Source of all values: a machine-learned model estimating the named method's output, not calculations or measurements. Some random noise has been added.

Entry for a monovacancy with four P substituted in its first shell in diamond cubic Si (Fd-3m) after capturing the chromium interstitial: estimated HSE neutral-interstitial binding energy = 2.16 eV.
The value we adopt for the estimated HSE binding energy for neutral defects (isolated defects minus complex) of Bi on Ge's site next to interstitial Fe in zinc-blende SiGe (F-43m, an ordered alloy) is about 0.9 eV.
Entry for Si (silicon) containing interstitial manganese attached to a vacancy whose nearest neighbours include four In: estimated HSE incremental binding energy (separate cluster and interstitial minus the combined complex, all neutral) = 1.35 eV.
Turning to Re on Ge's site next to interstitial S in diamond-cubic Ge (Fd-3m), the estimated HSE E_b (neutral pair from neutral constituents, isolated defects minus complex) amounts to 1.74 eV.
